Estimated by a model fitted to DFT

## rock-salt MgO, 0 state of N interstitial
estimated HSE06 results
migration barrier: 1.71 eV

## TiO2 (I41/amd), interstitial Te atoms, q = +2, anatase
ML-predicted r2SCAN results
diffusion barrier: 1.16 eV

## germanium, W atom at an interstitial site carrying total charge +2
estimated HSE06 results
diffusion barrier: 1.34 eV

## Al2O3 (C2/m), Ta interstitial with charge +3, θ-phase
surrogate r2SCAN results
migration barrier: 1.75 eV